Crystal	Symmetry	System	Method	Result
(30-2)-oriented Co2WN3 surface	Cm	-	ML-r2SCAN	adsorption energy of F by r2SCAN -1.19 eV
(110)-oriented FeGa2 surface	Immm	-	an ML model of the study of adsorption in HSE06+D4 (starting from r2SCAN's structures)	adsorption energy of H by HSE06+D4 -0.38 eV
(10-1)-oriented SbAsHSe2S2 surface	P-1	-	an ML model of the study of adsorption in HSE06 (starting from r2SCAN+rVV10's structures)	adsorption energy of H by HSE06 0.69 eV
(110)-oriented PtCo2B surface	Pnma	-	ML-RPBE	adsorption energy of OOH by RPBE 3.04 eV
(01-11)-oriented Ba3SrCoB9Ir3O3 surface	P3	-	ML-RPBE	adsorption energy of O by RPBE -1.20 eV
(010)-oriented CaLaCrSnO6 surface	Pc	-	an ML model of the study of adsorption in HSE06 (starting from r2SCAN's structures)	adsorption energy of CO by HSE06 -0.85 eV
(110)-oriented Bi3FeO6 surface	Cmc2_1	-	an ML model of the study of adsorption in HSE06+D4 (starting from r2SCAN's structures)	adsorption energy of H by HSE06+D4 -0.53 eV
(311)-oriented YMo2 surface	Fd-3m	-	ML-RPBE	adsorption energy of S by RPBE -3.43 eV
(112)-oriented Sr2CoFeO6 surface	I4/mmm	-	an ML model of the study of adsorption in HSE06 (starting from r2SCAN's structures)	adsorption energy of CO by HSE06 -0.80 eV
Ca2Ir2Si	C2/c	(11-1) surface	ML-r2SCAN	adsorption energy of N by r2SCAN -0.65 eV
(112)-oriented Pd6AuAl surface	P4/mmm	-	ML-RPBE	adsorption energy of O by RPBE 0.64 eV
(102)-oriented NbCoSi surface	Pnma	-	ML-RPBE	adsorption energy of O by RPBE -1.44 eV
(001)-oriented WNiN2 surface	Pnma	-	an ML model of the study of adsorption in HSE06 (starting from r2SCAN's structures)	adsorption energy of H by HSE06 -0.94 eV
(01-12)-oriented Bi7Se11 surface	P-3m1	-	ML-RPBE	adsorption energy of N by RPBE 1.56 eV
(01-11)-oriented TiWN surface	P3m1	-	ML-RPBE	adsorption energy of CO by RPBE -2.12 eV
(310)-oriented ScZr2Sb2 surface	P4/mbm	-	an ML model of the study of adsorption in HSE06 (starting from r2SCAN's structures)	adsorption energy of H by HSE06 -1.37 eV
Th3Zr7W9C19	F-43m	(210) surface	ML-r2SCAN	adsorption energy of H by r2SCAN -1.02 eV
KTaCl6	R-3	(11-20) surface	ML-RPBE	adsorption energy of O by RPBE 2.57 eV
(001)-oriented VMo11 surface	Immm	-	an ML model of the study of adsorption in HSE06+D4 (starting from r2SCAN's structures)	adsorption energy of S by HSE06+D4 -3.25 eV
(101)-oriented Ag24Sn7Se13 surface	P-1	-	an ML model of the study of adsorption in HSE06+D4 (starting from r2SCAN's structures)	adsorption energy of O by HSE06+D4 1.49 eV
Si3TeRu3S2	Cm	(010) surface	ML-RPBE	adsorption energy of N by RPBE 0.42 eV
(10-10)-oriented La3Mg15Zn10Ga surface	P6_3/m	-	ML-RPBE	adsorption energy of N by RPBE -1.21 eV
(031)-oriented Mn2LaO4 surface	Imma	-	ML-RPBE	adsorption energy of N by RPBE 1.14 eV
(110)-oriented EuCo2Ga surface	Fm-3m	-	an ML model of the study of adsorption in HSE06 (starting from r2SCAN's structures)	adsorption energy of OH by HSE06 -1.14 eV
Y2CrO6	P321	(10-10) surface	ML-r2SCAN	adsorption energy of O by r2SCAN 2.71 eV
Zr3Ga2C	P4132	(111) surface	an ML model of the study of adsorption in HSE06 (starting from r2SCAN's structures)	adsorption energy of H by HSE06 -1.32 eV
(0001)-oriented Nd6Ge3Se14 surface	P3	-	ML-r2SCAN	adsorption energy of H by r2SCAN 0.23 eV
Y8GaGe3Se4	R-3m	(0001) surface	ML-RPBE	adsorption energy of O by RPBE -2.05 eV
(1-12)-oriented CsCaCrF6 surface	P-1	-	an ML model of the study of adsorption in HSE06 (starting from r2SCAN+rVV10's structures)	adsorption energy of CO by HSE06 -0.46 eV
(31-1)-oriented Pd4MnSi surface	C2/m	-	ML-RPBE	adsorption energy of H by RPBE -0.26 eV
TmRhAl	Pnma	(210) surface	an ML model of the study of adsorption in HSE06+D4 (starting from r2SCAN+rVV10's structures)	adsorption energy of S by HSE06+D4 -2.55 eV
(11-2)-oriented Cu7Ga3 surface	C2/m	-	ML-r2SCAN	adsorption energy of F by r2SCAN -0.44 eV